formula; symmetry; theory; heat of formation [eV per atom]
SnTi3ScHf4C4; P63mc; ML-r2SCAN; -0.8
PrAl4In4Ag4; I4/mcm; ML-PBEsol; -0.2